# Neural-network predictions for possibly hypothetical materials (not first-principles results)

Q: What does ML-r2SCAN+rVV10 give for the (0 1 1) surface plane of La3Ga3CsTe3 in Cmce?
A: The surface energy γ is 0.65 J m⁻².

Q: What does ML-DFT (r2SCAN) give for the (010) surface of LaSn2Se2I3 in Cmcm?
A: The surface energy γ is 0.04 J m⁻².